Surrogate-model predictions

Q: What does estimated r2SCAN+rVV10 give for an Y2BiO2(001)/SrMg(100) stack?
A: The work of separation per unit area is 1.93 J m-2.

Q: What does estimated r2SCAN+rVV10 give for a TiSi2(001) [Fddd]/Cu(110) stack?
A: The work of separation per unit area is 3.13 J m-2.

Q: What does estimated r2SCAN+rVV10 give for Au(111) on NaCl(001) (rock salt structure) (remark: this method failed a lab check: a work of adhesion's change between two substrates)?
A: The interface separation energy is 0.41 J m-2.

Task: estimate the estimated r2SCAN+rVV10 result for a LaCuO3(01-12)/Zr5Al3C(10-10) stack.
Answer: work of separation per unit area 7.3 J m-2

Task: estimate the estimated r2SCAN+rVV10 result for P63/mmc Re(10-10) on I4/mmm HfH2(112).
Answer: work of separation per unit area 3.45 J m-2

Task: estimate the estimated r2SCAN+rVV10 result for an As(0001)/NaInS2(10-11) stack (remark: this method failed a lab check: work of separation).
Answer: work of separation per unit area 0.28 J m-2

Q: What does estimated r2SCAN+rVV10 give for the interface between CoAl(110) and NiSi(210) (remark: this method has passed no lab check, and failed one on pairs that react)?
A: The interface separation energy is 3.51 J m-2.

Q: What does estimated r2SCAN+rVV10 give for a Mo2C(101)/Co2AlSi2(0001) stack?
A: The work of separation per unit area is 3.85 J m-2.

Task: estimate the estimated r2SCAN+rVV10 result for the interface between Sc(0001) and Sr-ended SrVO3(001) (remark: this method has passed no lab check, and failed one on pairs that react).
Answer: interface separation energy 1.98 J m-2

Q: What does estimated r2SCAN+rVV10 give for a ZrSi(001)/BaI2(101) stack (remark: this method failed a lab check: work of separation)?
A: The work of separation per unit area is 0.64 J m-2.

Task: estimate the estimated r2SCAN+rVV10 result for Im-3m Nb(110) on Pm-3m TbMg(111).
Answer: work of separation per unit area 2.57 J m-2

Q: What does estimated r2SCAN+rVV10 give for a Ga(100)/TiO2(100) [P42/mnm] stack (remark: this method failed a lab check: work of separation)?
A: The work of separation per unit area is 0.55 J m-2.